Machine-learning estimates, not calculations

- V(110) on a HfN(001) substrate: ML-estimated r2SCAN+rVV10 (remark: this method has passed no lab check, and failed one on pairs that react) work of interfacial separation per unit area 3.63 J/m2
- BaZnOS(010) on SrTiO₃(100): ML-estimated r2SCAN+rVV10 interface separation energy 0.54 J/m2
- body-centered cubic W(111) on Cs₂HgO₂(101): ML-estimated r2SCAN+rVV10 (remark: this method failed a lab check: work of separation) interface separation energy 1.3 J/m2
- BiInO₃(010) on Li₂AgSb(110): ML-estimated r2SCAN+rVV10 interface separation energy 0.88 J/m2
- TaTe₂(201̄) on MoP(0001): ML-estimated r2SCAN+rVV10 interface separation energy 2.2 J/m2
- F-43m InAs(110) on F-43m BeS(110): ML-estimated r2SCAN+rVV10 interface separation energy 0.22 J/m2
- I4/mcm Ta2Ni(101) on P-3m1 Ho2O2Se(01-11): ML-estimated r2SCAN+rVV10 (remark: this method failed a lab check: work of separation) interface separation energy 2.19 J/m2
- Gd₂BiO₂(101) on In₆S₇(001): ML-estimated r2SCAN+rVV10 (remark: this method failed a lab check: work of separation) interface separation energy 1.02 J/m2
- Pm-3m LaCd(100) on Pm-3m FeCo(110): ML-estimated r2SCAN+rVV10 interface separation energy 3.1 J/m2
- P213 RhSi(111) on P-3m1 HfSe2(0001): ML-estimated r2SCAN+rVV10 (remark: this method failed a lab check: work of separation) interface separation energy 1.33 J/m2
- Ta₃B₂(110) on Nb₃Te₄(101̄0): ML-estimated r2SCAN+rVV10 interface separation energy 2.47 J/m2
- P-3m1 CaMg2As2(10-11) on R-3m TlBiTe2(01-12): ML-estimated r2SCAN+rVV10 interface separation energy 0.45 J/m2
- YbIn(100) on MoB₂(101̄1): ML-estimated r2SCAN+rVV10 interface separation energy 2.99 J/m2
- YbHg(110) on HgCdO₂(010): ML-estimated r2SCAN+rVV10 (remark: this method failed a lab check: work of separation) interface separation energy 2.57 J/m2
- SrMg(100) on LaZn₅(101̄0): ML-estimated r2SCAN+rVV10 interface separation energy 2.13 J/m2
- PrMg(110) on Cu₃TaSe₄(100): ML-estimated r2SCAN+rVV10 (remark: this method failed a lab check: work of separation) interface separation energy 1.55 J/m2
- Pm-3m HoRh(110) on P-6m2 ZrTe(11-20): ML-estimated r2SCAN+rVV10 interface separation energy 2.09 J/m2
- P42/nmc Nb4O5(100) on P21/c PrCuS2(001): ML-estimated r2SCAN+rVV10 (remark: this method failed a lab check: work of separation) interface separation energy 2.08 J/m2
- CuAu(101) on a NaTaO₃(010) substrate: ML-estimated r2SCAN+rVV10 (remark: this method failed a lab check: a work of adhesion's change between two substrates) work of interfacial separation per unit area 0.63 J/m2
- TaNi₂(112) on W₅Si₃(100): ML-estimated r2SCAN+rVV10 interface separation energy 4.39 J/m2
- YRh₂(110) on HfIr₃(100): ML-estimated r2SCAN+rVV10 interface separation energy 4.44 J/m2
- Ir(110) on LuRh₂(100): ML-estimated r2SCAN+rVV10 interface separation energy 4.98 J/m2
- ErMg(111) on Nb₂Se(100): ML-estimated r2SCAN+rVV10 interface separation energy 2.12 J/m2
- YZn(110) on SrWO₄(101): ML-estimated r2SCAN+rVV10 (remark: this method failed a lab check: work of separation) interface separation energy 1.22 J/m2
- Ce(001) on TaN(001) (rock salt structure): ML-estimated r2SCAN+rVV10 (remark: this method has passed no lab check, and failed one on pairs that react) work of interfacial separation per unit area 2.19 J/m2
- TaNi₂(001) on KCl(100): ML-estimated r2SCAN+rVV10 (remark: this method failed a lab check: work of separation) interface separation energy 0.49 J/m2
- Sb₂Se₃(100) on SrCN₂(011̄2): ML-estimated r2SCAN+rVV10 interface separation energy 0.32 J/m2
- CsN₃(110) on RbLuSe₂(101̄4): ML-estimated r2SCAN+rVV10 interface separation energy 0.19 J/m2
- Ti₂GaN(0001) on rhombohedral Al₂O₃(0001): ML-estimated r2SCAN+rVV10 (remark: this method failed a lab check: work of separation) interface separation energy 1.55 J/m2
- Pm-3m SrTl(110) on R-3m NaYS2(10-14): ML-estimated r2SCAN+rVV10 (remark: this method failed a lab check: work of separation) interface separation energy 0.69 J/m2
- Bi₂Ru₂O₇(110) on TiAl(101): ML-estimated r2SCAN+rVV10 interface separation energy 4.42 J/m2
- I4/mmm Rb2HgO2(101) on F-43m AlP(100): ML-estimated r2SCAN+rVV10 interface separation energy 1.07 J/m2